| compound | space group | method | plasma energy [eV] |
|---|---|---|---|
| monoclinic Ca2InSi | P2_1/m | ML-r²SCAN | 2.55 |
| hexagonal Re2N | P6_3/mmc | ML-r²SCAN | 5.56 |
| monoclinic Ca6RhAu5 | P2_1/m | ML-r²SCAN | 3.88 |
| triclinic Au11V6O26 | P-1 | ML-r2SCAN+U | 0.70 |